Wherever a method is named below, the value is a machine-learned estimate of what it would give, not a calculation or measurement. Some random noise has been added.

System: a film of Al3Sc(111) on B-ended aluminium diboride-type VB2(0001) with F impurities at 6.1e14 cm⁻² at the interface (remark: this method has passed no lab check, and failed one on pairs that react); functional: estimated r2SCAN+rVV10; relaxed separation work: 2.5 J/m².
For a system consisting of one Ti atom in an interstitial position at the interface that Ge(001) forms with Mg (hcp) (remark: an idealized interface), the estimated r2SCAN interface segregation energy (lowest-energy interface site minus semiconductor bulk site) is about -1.15 eV.
The estimated HSE06 binding energy (drop in energy from two distant neutral defects to one neutral pair) for the nearest-neighbour pair of a single W atom replacing Ge and Ag substituting for Ge in Ge is 0.53 eV.
For a single C atom replacing Ge at the interface of Bi on Ge(001) (remark: an idealized interface), estimated r2SCAN gives the segregation energy (negative when the best interface site is more stable than a site inside the semiconductor) as -0.12 eV.
The predicted bulk-to-interface transfer energy (dopant energy at the best interface site minus that in the semiconductor) for one Ru atom in an interstitial position placed at the Ir2Si (Co2Si type)-on-Si(110) interface (remark: an idealized interface), using estimated r2SCAN, is -3.1 eV.
Note on zinc-blende GaSb containing Re on the Ga sublattice and the F interstitial as nearest neighbours: complex binding energy (sum of the two neutral formation energies minus that of the neutral pair) with estimated HSE06 is 1.6 eV.
The estimated r2SCAN interfacial work of separation (both surfaces relaxed, impurity retained by the one that binds it more strongly) for the Ru(0001)/PdCoO2(01-12) (delafossite structure) stack with 2.9 Cl atoms per square nanometre between the layers (remark: not checked against measurements) is 0.3 J/m².
Next is substitutional F directly beside La substituting for Si in Si (Fd-3m) (remark: all defects neutral), where estimated HSE06 puts the pair binding energy at about 4.5 eV.
In the case of the nearest-neighbour pair of an extra S atom between lattice sites and a single Na interstitial in SiGe, ordered as zinc blende (the real alloy is random), the neutral complex binding energy from estimated HSE06 is 1.27 eV.
According to estimated r2SCAN, the interfacial segregation energy (energy at the preferred interface site, taking the semiconductor interior as zero) for interstitial Al at the interface of WNi4 on Si(111) (remark: an idealized interface) equals about -3.73 eV.
Checked the estimated r2SCAN segregation energy (final minus initial energy as the dopant leaves the semiconductor interior for the best interface site) for the Au interstitial at the interface between Os and SiGe(001) (remark: an idealized interface) and got about -2.5 eV.
